Q: What does ML-HSE06 give for Ag(VF6)F (space group No. 62)?
A: The n is 1.69.

Task: estimate the ML-r2SCAN result for Y6Ir5Ag (space group Immm).
Answer: intensity reflection coefficient at 450 nm 34.3 %

Task: estimate the ML-r2SCAN result for Ti6CrIn (space group R-3m).
Answer: ρλ product along the best axis 23.0 ×10⁻¹⁶ Ω m²

Q: What does ML-r2SCAN give for CaY3Co (space group No. 221)?
A: The imaginary dielectric function ε2 (interband only) at 5 eV is 3.50.

Q: What does ML-r2SCAN+rVV10 with HSE06 band edges give for a film of RbN3(001) on trigonal SiO2(01-11)?
A: The electron barrier from SiO2 into RbN3 is 0.25 eV.

Q: What does ML-r2SCAN give for Al5Ni35Pd32 (space group C2/m)?
A: The intensity reflection coefficient at 633 nm is 67.9 %.

Task: estimate the ML-r2SCAN+rVV10 result for Sc2GeSe (space group No. 123).
Answer: unscreened plasma energy of the conduction electrons 2.74 eV

Task: estimate the ML-r2SCAN+rVV10 result for Au2O(TeO3)2 (space group No. 32).
Answer: bandgap pressure coefficient αP -14 meV/GPa

Task: estimate the ML-r2SCAN+rVV10 result for AgInSnSe4 (space group No. 82).
Answer: DOS effective mass m*_DOS (holes) 1.84 m_0

Task: estimate the ML-r2SCAN result for Sc9TiAl8Ni21 (space group No. 123).
Answer: total solar absorptance of an opaque surface 42.5 %

Task: estimate the ML-r2SCAN result for RhPtGa4 (space group No. 141).
Answer: total solar absorptance of an opaque surface 24.3 %

Task: estimate the ML-r2SCAN result for K2Sn3P5W5 (space group No. 118).
Answer: elastic tensor component C12 44 GPa

Task: estimate the ML-r2SCAN+SOC result for Ba3W2O9 (space group R-3c).
Answer: conduction-band spin splitting Δc 0.0 meV

Task: estimate the ML-r2SCAN result for Y3Si2Ni11SbP4 (space group I4/mmm).
Answer: cell volume per atom 13.7 A^3/atom

Q: What does ML-r2SCAN+rVV10 give for Pd(111) on top of ilmenite-type CaSnO3(0001)?
A: The interface dipole potential step ΔV is 2.76 eV.

Q: What does ML-r2SCAN+U shifted to the HSE06 gap give for Cs3Fe4O4(PO4)3 (space group No. 1)?
A: The static refractive index n(0) is 1.79.

Task: estimate the ML-r2SCAN result for Ca2Ni2Pd (space group No. 12).
Answer: imaginary dielectric function ε2 (interband only) at 3 eV 10.2

Task: estimate the ML-r2SCAN result for HfPdPt (space group Pnma).
Answer: absorption cross section per unit volume of a small sphere in water from 700 to 1350 nm 5.14 μm²/μm³

Task: estimate the ML-r2SCAN result for Li6Mg3Np4ScPa2N15 (space group No. 143).
Answer: electron DOS effective mass 6.7 m_0

Task: estimate the ML-r2SCAN result for Zn2Pd3O8 (space group No. 166).
Answer: elastic tensor component C12 125 GPa

Task: estimate the ML-r2SCAN+U and HSE06 result for SrFe3(PO4)(SeO4)(OH)6 (space group R3m).
Answer: max. e31,f (clamped film) 0.256 C/m²

Q: What does ML-HSE06 give for CaHgTe2 (space group No. 122)?
A: The electronic zero-frequency reflectivity R(0) is 0.185.

Task: estimate the ML-r2SCAN result for BaY2Sb2O7 (space group No. 155).
Answer: highest piezoelectric d constant for shear deformation 11.2 pC/N

Q: What does ML-r2SCAN+rVV10 give for Mn2YBi2 (space group C2/m)?
A: The E(lowest non-FM order) − E(FM) is -78 meV per magnetic atom.